Ga0.625In0.375As/Al0.4375In0.5625P, pseudomorphic on AlAs(001) by ML-HSE06 + spin-orbit coupling (remark: this method failed a lab check) → conduction band lineup (In0.5625Al0.4375P measured from In0.375Ga0.625As) 0.56 eV
Cd0.8125Zn0.1875Te/MgTe0.25Se0.75, pseudomorphic on ZnTe(001) by ML-HSE06 + spin-orbit coupling (remark: this method failed a lab check) → conduction band lineup (MgSe0.75Te0.25 measured from Zn0.1875Cd0.8125Te) 0.37 eV
In0.8125Ga0.1875As0.1875P0.8125/GaP0.5625As0.4375, pseudomorphic on InP(001) by ML-HSE06 + spin-orbit coupling (remark: this method failed a lab check) → conduction band lineup (GaAs0.4375P0.5625 measured from In0.8125Ga0.1875As0.1875P0.8125) 0.19 eV
GaSb0.6875P0.3125/Ge0.34375Si0.65625, pseudomorphic on Si(001) by ML-HSE06 + spin-orbit coupling (remark: this method failed a lab check) → conduction band lineup (Si0.65625Ge0.34375 measured from GaP0.3125Sb0.6875) -0.18 eV
Ga0.625In0.375As/gallium arsenide, pseudomorphic on Ge(110) by ML-HSE06 + spin-orbit coupling (remark: this method failed a lab check) → conduction band lineup (GaAs measured from In0.375Ga0.625As) 0.26 eV
Ga0.875Al0.125As/indium arsenide, pseudomorphic on GaSb(001) by ML-HSE06 + spin-orbit coupling (remark: this method failed a lab check) → conduction band lineup (InAs measured from Al0.125Ga0.875As) -0.28 eV
GaAs/Al0.6875Ga0.3125As on InP(001) by ML-HSE06 + spin-orbit coupling (remark: this method failed a lab check) → conduction band lineup (Al0.6875Ga0.3125As measured from GaAs) 0.48 eV
In0.5Ga0.5As0.6875Sb0.3125/gallium phosphide, pseudomorphic on InAs(001) by ML-HSE06 + spin-orbit coupling (remark: this method failed a lab check) → conduction band lineup (GaP measured from In0.5Ga0.5As0.6875Sb0.3125) 0.11 eV
In0.75Al0.0625Ga0.1875As/Hg0.125Zn0.625Mg0.25Se, pseudomorphic on Zn0.875Cd0.125Se(001) by ML-HSE06 + spin-orbit coupling (remark: this method failed a lab check) → conduction band lineup (Hg0.125Zn0.625Mg0.25Se measured from In0.75Al0.0625Ga0.1875As) 0.40 eV
indium phosphide/AlSb0.25P0.75, pseudomorphic on MgSe(001) by ML-HSE06 + spin-orbit coupling (remark: this method failed a lab check) → conduction band lineup (AlP0.75Sb0.25 measured from InP) 0.11 eV
Ga0.875In0.125N/aluminum nitride, pseudomorphic on GaN(0001) by ML-HSE06 + spin-orbit coupling (remark: this method failed a lab check) → conduction band lineup (AlN measured from In0.125Ga0.875N) 1.70 eV
Al0.5Ga0.5As0.875Sb0.125/Si on Si0.75Ge0.25(001) by ML-HSE06 + spin-orbit coupling (remark: this method failed a lab check) → conduction band lineup (Si measured from Al0.5Ga0.5As0.875Sb0.125) -0.50 eV
Al0.625Ga0.375As/In0.3125Ga0.6875P0.625Sb0.375 on In0.4375Ga0.5625As(001) by ML-HSE06 + spin-orbit coupling (remark: this method failed a lab check) → conduction band lineup (In0.3125Ga0.6875P0.625Sb0.375 measured from Al0.625Ga0.375As) -0.16 eV
indium phosphide/Al0.5In0.5As, pseudomorphic on GaAs(001) by ML-HSE06 + spin-orbit coupling (remark: this method failed a lab check) → conduction band lineup (In0.5Al0.5As measured from InP) 0.29 eV
In0.5Ga0.5As0.1875P0.375Sb0.4375/In0.8125Al0.1875As0.6875P0.3125, pseudomorphic on InP(001) by ML-HSE06 + spin-orbit coupling (remark: this method failed a lab check) → conduction band lineup (In0.8125Al0.1875As0.6875P0.3125 measured from In0.5Ga0.5As0.1875P0.375Sb0.4375) -0.18 eV
Ga0.4375Al0.5625N/Al0.8125In0.1875N, pseudomorphic on AlN(0001) by ML-HSE06 + spin-orbit coupling (remark: this method failed a lab check) → conduction band lineup (In0.1875Al0.8125N measured from Al0.5625Ga0.4375N) -0.50 eV
Al0.4375In0.5625As/GaP0.25As0.75, pseudomorphic on GaAs(001) by ML-HSE06 + spin-orbit coupling (remark: this method failed a lab check) → conduction band lineup (GaAs0.75P0.25 measured from In0.5625Al0.4375As) 0.10 eV
Ga0.875In0.125P/germanium, pseudomorphic on GaAs(001) by ML-HSE06 + spin-orbit coupling (remark: this method failed a lab check) → conduction band lineup (Ge measured from In0.125Ga0.875P) -0.11 eV
Al0.6875In0.3125As/Hg0.125Zn0.875S0.0625Se0.9375, pseudomorphic on InP(001) by ML-HSE06 + spin-orbit coupling (remark: this method failed a lab check) → conduction band lineup (Hg0.125Zn0.875S0.0625Se0.9375 measured from In0.3125Al0.6875As) -0.50 eV
In0.3125Ga0.6875As0.6875Sb0.3125/Mg0.25Cd0.75S, pseudomorphic on InAs(001) by ML-HSE06 + spin-orbit coupling (remark: this method failed a lab check) → conduction band lineup (Cd0.75Mg0.25S measured from In0.3125Ga0.6875As0.6875Sb0.3125) 0.31 eV
Hg0.8125Mg0.1875O/Ga0.1875Al0.8125N, pseudomorphic on GaN(0001) by ML-HSE06 + spin-orbit coupling (remark: this method failed a lab check) → conduction band lineup (Al0.8125Ga0.1875N measured from Mg0.1875Hg0.8125O) 1.72 eV
In0.1875Ga0.8125As0.6875Sb0.3125/Al0.25In0.75P, pseudomorphic on In0.5Al0.5As(001) by ML-HSE06 + spin-orbit coupling (remark: this method failed a lab check) → conduction band lineup (In0.75Al0.25P measured from In0.1875Ga0.8125As0.6875Sb0.3125) 0.40 eV
InAs/Al0.1875Ga0.8125As0.125Sb0.875 on InAs0.8125P0.1875(001) by ML-HSE06 + spin-orbit coupling (remark: this method failed a lab check) → conduction band lineup (Al0.1875Ga0.8125As0.125Sb0.875 measured from InAs) 0.95 eV
In0.6875Ga0.3125As0.75P0.25/InP0.0625As0.9375, pseudomorphic on InAs0.25P0.75(001) by ML-HSE06 + spin-orbit coupling (remark: this method failed a lab check) → conduction band lineup (InAs0.9375P0.0625 measured from In0.6875Ga0.3125As0.75P0.25) -0.15 eV
Si0.09375Ge0.8125Sn0.09375/Ge0.03125Si0.96875, pseudomorphic on Si0.5Ge0.5(110) by ML-HSE06 + spin-orbit coupling (remark: this method failed a lab check) → conduction band lineup (Si0.96875Ge0.03125 measured from Si0.09375Ge0.8125Sn0.09375) -0.18 eV
CdSe0.25Te0.75/Hg0.1875Cd0.8125Te on CdTe(001) by ML-HSE06 + spin-orbit coupling (remark: this method failed a lab check) → conduction band lineup (Hg0.1875Cd0.8125Te measured from CdSe0.25Te0.75) -0.02 eV
Al0.0625Ga0.9375As0.4375Sb0.5625/AlAs0.5625Sb0.4375 on In0.75Al0.25As(001) by ML-HSE06 + spin-orbit coupling (remark: this method failed a lab check) → conduction band lineup (AlAs0.5625Sb0.4375 measured from Al0.0625Ga0.9375As0.4375Sb0.5625) 0.33 eV
ZnS0.375Se0.3125Te0.3125/MgS0.3125Se0.4375Te0.25, pseudomorphic on GaAs(001) by ML-HSE06 + spin-orbit coupling (remark: this method failed a lab check) → conduction band lineup (MgS0.3125Se0.4375Te0.25 measured from ZnS0.375Se0.3125Te0.3125) 0.27 eV
GaSb0.75As0.25/AlSb0.6875As0.3125, pseudomorphic on AlAs0.9375P0.0625(001) by ML-HSE06 + spin-orbit coupling (remark: this method failed a lab check) → conduction band lineup (AlAs0.3125Sb0.6875 measured from GaAs0.25Sb0.75) -0.23 eV
Zn0.875Cd0.125O/Mg0.125Cd0.125Zn0.75O, pseudomorphic on Mg0.3125Zn0.6875O(0001) by ML-HSE06 + spin-orbit coupling (remark: this method failed a lab check) → conduction band lineup (Mg0.125Cd0.125Zn0.75O measured from Cd0.125Zn0.875O) 0.16 eV
Zn0.875Mg0.125S0.6875Se0.25Te0.0625/gallium arsenide, pseudomorphic on GaAs(001) by ML-HSE06 + spin-orbit coupling (remark: this method failed a lab check) → conduction band lineup (GaAs measured from Zn0.875Mg0.125S0.6875Se0.25Te0.0625) -0.17 eV
Al0.1875Ga0.8125As0.9375Sb0.0625/MgTe0.125S0.875, pseudomorphic on ZnSe(001) by ML-HSE06 + spin-orbit coupling (remark: this method failed a lab check) → conduction band lineup (MgS0.875Te0.125 measured from Al0.1875Ga0.8125As0.9375Sb0.0625) 0.31 eV